Estimated by a model fitted to DFT

* SiC, Nb_C–V_C complex in charge state -1, 4H: ML-HSE06 migration enthalpy 4.76 eV
* Al2O3 (C2/m), vacancy-mediated Sr diffusion, θ-phase, on Al's site, paired with a vacancy of Al, charge -4: estimated r2SCAN migration barrier 3 eV
* wurtzite ZnO, Ru atom at an interstitial site carrying total charge +3: surrogate r2SCAN migration enthalpy 1.31 eV
* orthorhombic Si2N2O, mobile interstitial Ba in the +2 charge state: ML-HSE06 long-range migration barrier 1.37 eV
* Ti (P63/mmc), vacancy-mediated boron diffusion, hcp, on Ti's site, paired with a vacancy of Ti: ML-estimated r2SCAN kinetic barrier to long-range diffusion 1.1 eV
* monoclinic ZrO2, Fe on the Zr site paired with a Zr vacancy in charge state -3: estimated r2SCAN energy barrier for diffusion (excluding formation) 2.74 eV
* zinc-blende AlAs, W_Al with a neighbouring V_Al, q = 0: estimated r2SCAN rate-limiting migration barrier 2.12 eV
* BAs, interstitially diffusing Ag carrying total charge 0, zinc-blende: ML-r2SCAN kinetic barrier to long-range diffusion 1.09 eV
* monoclinic HfO2, interstitial Si in charge state 0: estimated r2SCAN kinetic barrier to long-range diffusion 2.31 eV
* zinc-blende GaSb, Zr(i), q = +2: estimated r2SCAN long-range migration barrier 1.58 eV
* MgO, interstitial Co atoms with charge +2, rock-salt: ML-predicted r2SCAN hopping barrier for long-range diffusion 0.52 eV
* Hf0.5Zr0.5O2 in hafnia's polar orthorhombic form, with Hf and Zr in alternate (001) planes, Fe_int, q = +3: surrogate HSE06 migration enthalpy 2.57 eV
* Y3Al5O12, N_int(-3), garnet: ML-predicted HSE06 migration barrier 1.46 eV
* LiTaO3, Ru in interstitial configuration, q = 0, rhombohedral: ML-estimated r2SCAN diffusion barrier 1.16 eV
* YOF (R-3m), vacancy-assisted Mn on Y sites (with V_Y) carrying total charge -1, rhombohedral: surrogate r2SCAN long-range migration barrier 3.24 eV
* GaAs (F-43m), interstitial Hf carrying total charge 0, zinc-blende: ML-predicted r2SCAN diffusion barrier 1.66 eV
* Cu2O (Pn-3m), interstitial Hf diffusion, cuprite, charge +4: ML-r2SCAN activation energy for migration 1.19 eV
* Si, mobile interstitial Al with charge -1, diamond-cubic: surrogate r2SCAN migration energy 1.06 eV
* Y2O3 (Ia-3), Si on O moving with a neighbouring V_O with charge +2, bixbyite: surrogate r2SCAN hopping barrier for long-range diffusion 2.06 eV
* Ga2O3 (C2/m), P hopping via vacancies, β-phase, on O's site, paired with a vacancy of O, charge +3: estimated r2SCAN hopping barrier for long-range diffusion 2.16 eV
* ZnSe (F-43m), interstitial Nb atoms in the +2 charge state, zinc-blende: ML-r2SCAN kinetic barrier to long-range diffusion 1.42 eV
* BeO (P63mc), C substituting O and migrating via a O vacancy in charge state -2, wurtzite: estimated HSE06 migration enthalpy 5.16 eV